Predictions of a model fitted to DFT (not calculations).

With ML-r²SCAN, we obtain for the (01-18) surface of Rb2GaSbS4 (R-3m) an ionisation energy of 4.3 eV. Calculations on the (201) facet of Ba2OIF (Cmme, #67) with ML-r2SCAN+rVV10 yield an ionisation energy of 4.5 eV. With ML-HSE, we obtain for N on the P site in chalcopyrite BeGeP2 (remark: further charges may be stable) a (0/-1) level relative to the valence band maximum of 1.7 eV. Calculations on SmSb3Te4S7 (P2/m, #10) (at T = 300 K) with ML-r²SCAN yield a lattice thermal conductivity κ_pure of isotopically pure material of 1.1 W/(m K). Calculations on the (001) surface of Ba3Al2As4 (Pnma) (from the bulk band edges) with ML-HSE yield an ionisation energy of 3.8 eV. With ML-r2SCAN+rVV10, we obtain for the Y3Al5O12(110)/CsCl(110) interface (remark: this method failed a lab check) a work of separation per unit area of 0.9 J/m2. Calculations on R-3m YOF(0001) on Fd-3m Ge(110), fit 3 with ML-r2SCAN+rVV10 with HSE06 band edges yield a valence band offset of YOF with respect to Ge of -3.6 eV. Calculations on amorphous Zr38B62 with ML-r²SCAN (remark: a learned potential made the glass; the modulus is about 15% above a fully relaxed glass's) yield a Young's modulus of 214 GPa. Calculations on AgPt2Sb (R-3m, #166) with ML-r2SCAN+rVV10 yield a predicted E_gap of 0.0 eV. Calculations on V8GaGe4 (C2/m) with ML-r2SCAN+rVV10 yield a modulus of elasticity in shear of 94 GPa. With ML-r2SCAN+rVV10, we obtain for amorphous (HfO2)0.574(WO3)0.362(La2O3)0.043(Ta2O5)0.021 (remark: a learned potential made the glass) an E_form of -3.1 eV per atom. Calculations on the (10-1) facet of K2CdPt2O6 (C2/m, #12) (from the bulk band edges) with ML-r²SCAN yield an ionisation energy of 4.6 eV. Calculations on O on Sr's site in SrLa2O4 (Pnma) with ML-HSE (remark: further charges may be stable) yield a (+1/0) level relative to the valence band maximum of 0.8 eV. With ML-HSE06 + SOC, we obtain for the Al0.3125Ga0.6875As0.5625P0.4375/Al0.625Ga0.375As0.6875P0.3125 heterojunction on GaAs(001) (remark: this method failed a lab check) a conduction band offset of Al0.625Ga0.375As0.6875P0.3125 with respect to Al0.3125Ga0.6875As0.5625P0.4375 of -0.1 eV. With ML-r²SCAN, we obtain for rock salt GdO a predicted E_gap of 0.0 eV. Calculations on Ba2Co2Ru (C2/c) with ML-HSE yield a predicted E_gap of 0.0 eV. Calculations on a LaOF(001)/Ag3PSe4(010) heterostructure, fit 2 with ML-r2SCAN+rVV10 with HSE06 band edges yield a valence band offset of LaOF with respect to Ag3PSe4 of -1.5 eV. With ML-r²SCAN, we obtain for Ca2SbBi (F-43m) a K_0 of 35 GPa. Calculations on Ti on V's site in VO(PO4) (P4/n) (in the growth that favours it most) with ML-r2SCAN+rVV10 with HSE06 band edges (remark: further charges may be stable) yield an energy of defect formation with the Fermi level at the gap centre of 1.4 eV. Calculations on Ba10Ga3Ge4As4P3 (P-1, #2) with ML-r2SCAN+rVV10 yield a m_e* of 0.9 m_0. Calculations on a neutral P vacancy in Zn14UZr6P14 (P-3, #147) (at the P-rich extreme) with ML-r²SCAN yield a formation energy of 2.5 eV. Calculations on Li(i) migration in Li4Pd3 (I4/mmm, #139) (path: the easiest) with ML-r2SCAN on a learned potential's paths yield an activation energy for migration of 0.2 eV. With ML-r2SCAN+rVV10, we obtain for amorphous (SiO2)0.857(Ta2O5)0.086(Nb2O5)0.057 (remark: a learned potential made the glass) an E_form of -3.0 eV per atom. Calculations on KScS2 (R3m, #160) with ML-r2SCANh yield a static dielectric constant of 12.